Formula  Space group  Case  Functional  Remark  Result
ordered ZrSi0.5Ge0.5As(120)  P4/m  -  ML-DFT-PBEsol  -  work function φ 4.50 eV
Li2SrGeO4  I-42m  at 300 K  ML-DFT (r2SCAN)  -  lattice thermal conductivity without isotope scattering 6.2 W m-1 K-1
Si/GaAs0.5Sb0.5 on Al0.9375Ga0.0625P(110)  -  -  ML-HSE06 + SOC  this method failed a lab check  valence band offset (first layer relative to the second layer) -1.06 eV
AgGa(SO4)2(100)  C2/m  -  ML-r2SCAN+rVV10  -  ionization energy 7.74 eV